TaCo₂ (space group I4₁/amd, no. 141), cobalt diffusing interstitially, path: the easiest | ML-r2SCAN on a learned potential's paths | migration barrier: 0.52 eV
SnBi₅Ir₈Pt₄ (space group I4/mmm, no. 139) | ML-r2SCAN, quasi-harmonic to first order | mean linear thermal expansion at 300 K by r2SCAN: 9.6 10⁻⁶/K